At the ML-r2SCAN level, rhombohedral Sc<sub>4</sub>HfBa<sub>3</sub> (R-3) shows an ω<sub>p</sub> of 1.64 eV.
At the ML-r2SCAN level, hexagonal GaLaO<sub>3</sub> (P6<sub>3</sub>/mmc) shows a static ε<sub>r</sub> of 29.7.
According to ML-r2SCAN+rVV10, amorphous Si22As19Ge13Se46 (remark: a learned potential made the glass) has an elastic modulus (E) of 21.8 GPa.
At the ML-r2SCAN+rVV10 with HSE06 band edges level, orthorhombic Sr<sub>2</sub>SnS<sub>4</sub>(010) on top of orthorhombic Sr<sub>3</sub>Sn<sub>2</sub>O<sub>7</sub>(100) shows a hole barrier from Sr<sub>2</sub>SnS<sub>4</sub> into Sr<sub>3</sub>Sn<sub>2</sub>O<sub>7</sub> of 0.72 eV.
According to ML-PBEsol, cubic HgY (Pm-3m) has a bulk resistivity at room temperature of 32.9 μΩ cm.
At the ML-r2SCAN+rVV10 level, a neutral O monovacancy in triclinic C<sub>20</sub>H<sub>24</sub>CrN<sub>18</sub>O<sub>8</sub> (P-1) (O-rich) shows an E<sub>f</sub> of 1.89 eV.
At the ML-r2SCAN level, a neutral Rh monovacancy in rhombohedral AuRh<sub>3</sub>Si<sub>6</sub> (R-3m) (Rh-rich) shows an E<sub>f</sub> of 2.85 eV.
According to ML-HSE06, the monoclinic LaPb<sub>6</sub>O<sub>7</sub>Cl (110) surface (C2/m) (from the bulk band edges) has an E<sub>vac</sub> − E<sub>VBM</sub> of 5.46 eV.
According to ML-r2SCAN, trigonal AlPd<sub>2</sub>Sr (P-31m) has an ω<sub>p</sub> of 5.28 eV.
At the ML-r2SCAN+rVV10 level, hexagonal Bi<sub>5</sub>TiY<sub>3</sub> (P6<sub>3</sub>/mcm) shows an E<sub>form</sub> of -0.77 eV per atom.
At the ML-r2SCAN+U level, orthorhombic Cr<sub>3</sub>Mn<sub>5</sub>Ti<sub>2</sub>O<sub>18</sub> (Cmmm) shows a static ε<sub>r</sub> of 26.8.
At the ML-r2SCAN+rVV10 with HSE06 band edges level, orthorhombic MgSiN<sub>2</sub>(100) on top of monoclinic SrGeO<sub>3</sub>(11-1) shows a hole barrier from MgSiN<sub>2</sub> into SrGeO<sub>3</sub> of 2.04 eV.